Neither calculated nor measured, every value below is a machine-learned model's estimate of what the named method would find. Some random noise has been added.

The short answer is that the ML-estimated HSE06 E_b (positive means attraction) for neutral defects for Bi_Zn–Sb_Zn in ZnSe is 1.2 eV.
According to ML-estimated HSE06, the binding energy (positive if they attract) (between neutral defects) for substitutional tin paired with substitutional indium in diamond cubic Si (Fd3̄m, no. 227) equals 0.08 eV.
ML-estimated HSE06 | the Se(Ge)–Re(Si) pair in zinc-blende SiGe (atomically ordered alloy) | pairing energy (neutral pair from neutral constituents, positive means attraction) | 2.2 eV
For the Fe-vacancy pair (Fe_i–V_O) in rhombohedral AlLaO3, the binding energy (positive if they attract) (between neutral defects) expected from ML-estimated HSE06 is 1.98 eV.
Going by ML-estimated r2SCAN+rVV10, the separation energy per unit area (after relaxation, impurity kept on the side that minimizes the energy) for Nb2O5(110) covered first with 6.8 atoms/nm² of Cl and then with W(110) (remark: this method failed a lab check: a work of adhesion's change between two substrates) should be about 0.48 J m⁻².
Q: What is the ML-estimated HSE06 interstitial trapping energy for silicon-I containing B at an interstitial site attached to the vacancy-centred PV cluster (remark: all defects neutral)? A: 6.53 eV.
If you need the Eb for neutral defects (isolated defects minus complex) for the Cd_Zn–Ni_i pair in zinc-blende ZnSe (F-43m, No. 216), ML-estimated HSE06 gives 0.8 eV.
